1. Pb(100)–single-layer Bi2Te3 interface: ML-r²SCAN+rVV10 W_ad (unrelaxed) 0.39 J/m²
2. VN(100)–single-layer PtS2 interface: ML-r²SCAN+rVV10 W_ad (unrelaxed) 0.95 J/m²
3. TiN(100)–single-layer GaTe interface: ML-r²SCAN+rVV10 W_ad (unrelaxed) 0.53 J/m²
4. Cu(111)–single-layer TiS3 interface: ML-r²SCAN+rVV10 W_ad (unrelaxed) 1.35 J/m²
5. Td-WTe2–single-layer WSSe (S side down) interface: ML-r²SCAN+rVV10 W_ad (unrelaxed) 0.26 J/m²
6. monolayer GaS on NiSi2(111): ML-r²SCAN+rVV10 W_ad (unrelaxed) 0.30 J/m²
7. Cd(0001)–single-layer Bi2Te3 interface: ML-r²SCAN+rVV10 W_ad (unrelaxed) 0.47 J/m²
8. In(101)–single-layer SnSe2 interface: ML-r²SCAN+rVV10 W_ad (unrelaxed) 0.88 J/m²
9. Ta(110)–single-layer h-BN interface: ML-r²SCAN+rVV10 W_ad (unrelaxed) 0.32 J/m²
10. HfSiS–single-layer MoSe2 interface: ML-r²SCAN+rVV10 W_ad (unrelaxed) 0.30 J/m²
11. Al(100)–single-layer MoTe2 interface: ML-r²SCAN+rVV10 W_ad (unrelaxed) 0.41 J/m²
12. monolayer GaTe on RhTe2: ML-r²SCAN+rVV10 W_ad (unrelaxed) 0.28 J/m²
13. monolayer ZrSe2 on ZrSiTe: ML-r²SCAN+rVV10 W_ad (unrelaxed) 0.27 J/m²
14. As(01-12)–single-layer α-In2Se3 (tetrahedral In down) interface: ML-r²SCAN+rVV10 W_ad (unrelaxed) 0.28 J/m²
15. monolayer PdS2 on NbSe2: ML-r²SCAN+rVV10 W_ad (unrelaxed) 0.30 J/m²
16. Cu(111)–single-layer α-In2Se3 (octahedral In down) interface: ML-r²SCAN+rVV10 W_ad (unrelaxed) 1.25 J/m²